Estimated by a model fitted to DFT

| compound | method | remark | work of separation [J/m²] |
|---|---|---|---|
| P-3m1 SiTe2(01-11) on I4/mmm Dy2O2Te(102) | surrogate r²SCAN+rVV10 | this method failed a lab check: work of separation | 0.55 |
| Bi<sub>2</sub>Ir<sub>2</sub>O<sub>7</sub>(111) grown on Sr<sub>2</sub>NI(0001) | surrogate r²SCAN+rVV10 | this method failed a lab check: work of separation | 0.3 |
| Ti<sub>3</sub>AlC(100) grown on Cu<sub>15</sub>Si<sub>4</sub>(100) | surrogate r²SCAN+rVV10 | - | 3.16 |
| hexagonal Co(10-10) grown on Hf<sub>2</sub>Si(101) | surrogate r²SCAN+rVV10 | - | 4.2 |
| K<sub>2</sub>Se<sub>3</sub>(100) grown on CdSnAs<sub>2</sub>(110) | surrogate r²SCAN+rVV10 | - | 0.65 |
| LaSn<sub>3</sub>(100) grown on ZrB<sub>2</sub>(10-11) | surrogate r²SCAN+rVV10 | - | 2.11 |
| P4bm Ba2TiSi2O8(110) on Pnnm CaBr2(110) | surrogate r²SCAN+rVV10 | - | 0.9 |
| FeF<sub>2</sub>(110) grown on CaO(100) | surrogate r²SCAN+rVV10 | - | 1.13 |
| VIr<sub>3</sub>(100) grown on V<sub>2</sub>B<sub>3</sub>(010) | surrogate r²SCAN+rVV10 | - | 5.61 |
| Ca<sub>3</sub>BiN(110) grown on trigonal SiO<sub>2</sub>(10-11) | surrogate r²SCAN+rVV10 | - | 2.25 |
| Bi(0001) grown on Pd<sub>2</sub>B(010) | surrogate r²SCAN+rVV10 | - | 1.21 |
| Immm K2PtS2(011) on Fm-3m KF(100) | surrogate r²SCAN+rVV10 | - | 0.27 |